All results below come from a machine-learned surrogate that estimates what the named method would give; none is a calculation or measurement. Some random noise has been added.

Turning to Nb on the Zn site adjacent to C on the Zn site (Nb_Zn–C_Zn) in cubic zinc monoselenide, the ML-HSE06 binding energy (positive if they attract) (between neutral defects) amounts to 1.5 eV.
With ML-HSE06, the binding energy Eb (neutral pair from neutral constituents, > 0 is attractive) for As on Hf's site next to Si on Hf's site in HfO2 (Pca21) is 0.9 eV.
The ML-HSE06 value of the binding energy (neutral pair relative to its separate neutral parts, positive if bound) for ML MoSe₂ with the silicon-on-Se substitution sitting right next to an adsorbed nitrogen atom is 2.46 eV.
The pair binding energy (positive means attraction) for neutral defects for the complex formed by Li substituting for W and H in an interstitial position (Li_W–Hᵢ) in tungstenite (tungsten disulfide) (P6₃/mmc), according to ML-HSE06, is 1.7 eV.
The table lists the ML-HSE06 Eb (neutral defects, isolated defects minus complex) for Li in an interstitial position complexed with Na in an interstitial position in cubic zinc sulfide as 0.5 eV.
Within ML-HSE06, the binding energy (neutral pair relative to its separate neutral parts, positive if bound) for ML MoSe₂ containing substitutional chlorine on the Se site and one copper atom adsorbed on the sheet as nearest neighbours comes to about 1.6 eV.
Checked the ML-HSE06 Eb (neutral pair from neutral constituents, energy cost of separating the pair) for the silicon-strontium pair (Si_Se–Sr_W) in 2H-tungsten diselenide (P63/mmc, hexagonal) and got 0.82 eV.
Method: ML-HSE06; property: binding energy of the complex (positive if bound) for neutral pair from neutral constituents; structure: interstitial Cu next to interstitial N in CuAu-I ordered InGaAs2 (P-4m2, an ordered alloy); value: 1.9 eV.
[ML-HSE06] The binding energy (neutral pair relative to its separate neutral parts, positive if bound) for one palladium atom adsorbed on the sheet in the first coordination shell of the arsenic-on-Te substitution in ML MoTe₂ is 1.7 eV.
The ML-HSE06 data give the Eb (neutral defects, positive if bound) for the vacancy-Ag pair (V_{Zn}–Ag_{i}) in InGaZnO4 (P2/m, #10, ordered mixed crystal) as about 5.4 eV.
ML-HSE06 | Sb$_\text{C}$–C$_\text{i}$ in 4H-carborundum (P6$_3$mc) | association energy (neutral pair from neutral constituents, energy released on pairing) | 1.7 eV
For reference, the ML-HSE06 pairing energy (positive means attraction) for neutral pair from neutral constituents for B at an interstitial site complexed with N-site Y in sinoite (Si<sub>2</sub>N<sub>2</sub>O) is 7.9 eV.
The table lists the ML-HSE06 pair binding energy (energy cost of separating the pair) for neutral defects for the Sc_i–Zn_i complex in zinc-blende GaSb (F-43m) as 0.8 eV.
The ML-HSE06 number for the binding energy for neutral pair from neutral constituents (isolated defects minus complex) of the N–Ti complex (N_i–Ti_i) in hexagonal lanthanum(III) oxide is 4.9 eV.
If ML-HSE06 is used for ruthenium incorporated on the zinc sublattice paired with cadmium incorporated on the zinc sublattice in cubic zinc selenide, the resulting pair binding energy for neutral pair from neutral constituents (positive = bound) is 1.05 eV.
The ML-HSE06 complex binding energy (energy released on pairing) for neutral pair from neutral constituents for P on O's site next to Re on Mg's site in MgO (Fm-3m) is about 5.06 eV.
For the ruthenium-molybdenum pair (Ru$_{i}$–Mo$_{i}$) in InP, the association energy (neutral pair from neutral constituents, energy released on pairing) at the ML-HSE06 level of theory is 1.8 eV.
Going by ML-HSE06, the binding energy of the complex for neutral pair from neutral constituents (isolated defects minus complex) for Co(i)–Ni(i) in 4H-SiC should be 1.47 eV.
